| Formula | Symmetry | Functional | Estimated band gap Eg [eV] |
|---|---|---|---|
| Cr2 Pt7 Se17 Tl14 | #55 | ML-DFT-HSE06 | 0.00 |
| Ba1 Ge2 Te3 | #167 | ML-DFT-HSE06 | 1.44 |
| Mg15 O2 S3 Se10 | #2 | ML-GW (G0W0@HSE06) | 4.23 |
| Cu1 Ga4 O24 Ta7 | #3 | ML-DFT-HSE06 | 2.51 |
| Cl2 Ge2 Se1 | #166 | ML-G0W0 with spin-orbit coupling | 1.81 |
| Cs3NaSn2Pb2 | Pm | ML-DFT-HSE06 | 0.93 |
| Li4 N11 Na1 Tc2 Y2 Zr2 | #31 | ML-DFT-HSE06 | 2.39 |
| SrAu2O4 | I41/a | ML-DFT-HSE06 | 3.30 |
| Mg1 Sb1 Y1 | #186 | ML-DFT-HSE06 | 0.00 |
| InNbS2 | P-6m2 | ML-HSE06 with spin-orbit coupling | 0.00 |
| Al4 F15 Ir1 | #167 | ML-DFT-HSE06 | 4.85 |
| I2 K1 Lu1 O3 Se1 | #11 | ML-DFT-HSE06 | 4.53 |